Calculated results with some random noise added

1. baddeleyite (zirconium oxide), substitutional scandium impurity at the zirconium site adjacent to a substitutional titanium impurity at the zirconium site: approximate HSE06 binding energy (positive if they attract) (Sc_Zr(-1) + Ti_Zr(-1) → Sc_Zr–Ti_Zr(-2)) -0.4 eV